Estimates for ideal, clean interfaces

crystal, method, remark, interfacial work of separation [J/m2]
Ag2ZnSiS4(010) [Pc] grown on NaRhO2(10-14) [R-3m], ML-r²SCAN+rVV10, -, 0.95
La(111) deposited on Li2O(110), ML-r²SCAN+rVV10, this method failed a lab check: a work of adhesion's change between two substrates, 1.08
V8N(100) [P42/mnm] grown on MoP(10-11) [P-6m2], ML-r²SCAN+rVV10, -, 5.04
HfH2(112) [I4/mmm] grown on TaP(103) [I41md], ML-r²SCAN+rVV10, -, 2.62
P4/mmm TiAlN2(001) [rock salt (100)] on I-42d CuInTe2(001), ML-r²SCAN+rVV10, this method failed a lab check: work of separation, 1.26
W(110) deposited on Ni2B(112), ML-r²SCAN+rVV10, "this method has passed no lab check, and failed one on pairs that react", 5.1
YSi(010) [Cmcm] grown on ThS2(001) [Pnma], ML-r²SCAN+rVV10, this method failed a lab check: work of separation, 1.46
ZrNi3(10-10) [P63/mmc] grown on Co(10-10) [P63/mmc], ML-r²SCAN+rVV10, -, 4.12
PbClF(001) [P4/nmm] grown on NaTmS2(10-14) [R-3m], ML-r²SCAN+rVV10, -, 0.65
P63/mmc Sm(0001) on Fm-3m LaTe(100), ML-r²SCAN+rVV10, -, 1.29
YB4(001) [P4/mbm] grown on YZn(100) [Pm-3m], ML-r²SCAN+rVV10, -, 5.69
Pm-3m ScPd3(100) on Im-3m Na(110), ML-r²SCAN+rVV10, -, 1.7
ZrB2(10-11) [P6/mmm] grown on BaSiN2(010) [Cmce], ML-r²SCAN+rVV10, this method failed a lab check: work of separation, 0.85
Xe(110) [Fm-3m] grown on HfO2(110) [Pca21], ML-r²SCAN+rVV10, -, 0.26
KSmS2(10-14) [R-3m] grown on AlSb(110) [F-43m], ML-r²SCAN+rVV10, -, 0.54
WC(11-20) [P-6m2] grown on Na(100) [Im-3m], ML-r²SCAN+rVV10, -, 1.52
Ba(110) deposited on O-terminated PtCoO2(0001), ML-r²SCAN+rVV10, "this method has passed no lab check, and failed one on pairs that react", 4.25
Fm-3m SrSe(100) on Pm-3m CsCl(110), ML-r²SCAN+rVV10, -, 0.28
Hf(10-11) [P63/mmc] grown on CaTi2O4(001) [Cmcm], ML-r²SCAN+rVV10, -, 2.83
Cr(110) deposited on SnO2(100), ML-r²SCAN+rVV10, this method failed a lab check: a work of adhesion's change between two substrates, 3.97
Fe2B(101) [I4/mcm] grown on HfO2(10-1) [P21/c], ML-r²SCAN+rVV10, this method failed a lab check: work of separation, 1.84
Pt(110) [Fm-3m] grown on Cu3Al(100) [Pmmn], ML-r²SCAN+rVV10, -, 4.23
Zr(10-10) [P63/mmc] grown on ScPO4(110) [I41/amd], ML-r²SCAN+rVV10, this method failed a lab check: work of separation, 1.42
Im-3m Nb(110) on I-42d CuInS2(101), ML-r²SCAN+rVV10, this method failed a lab check: work of separation, 2.86